# Estimates from a network trained on simulations for possibly hypothetical materials

[ML-r2SCAN+U] RaFeNpO5 (radium iron neptunium oxide) (C2/c, no. 15): hole mass = 5 m_e
[ML-r2SCAN+rVV10] Ca3Sb2 (calcium antimonide) (Pnma, no. 62): hole mass = 0.5 m_e
[ML-r2SCAN] TiIrAlSn intermetallic (F-43m, no. 216): hole mass = 0.9 m_e
[an ML model of a calculation of effective masses (r2SCAN on HSE06's structure, without spin-orbit coupling)] MgGa2TiN4 (magnesium gallium titanium nitride) (Pmn2_1, no. 31): mean hole mass = 1.7 mₑ